Estimated by a model fitted to DFT

Q: What does estimated r2SCAN+rVV10 give for Fm-3m Al(111) on I41/amd SrCu2O2(100) (remark: this method failed a lab check: work of separation)?
A: The work per unit area to separate the interface into two free surfaces is 1.56 J/m².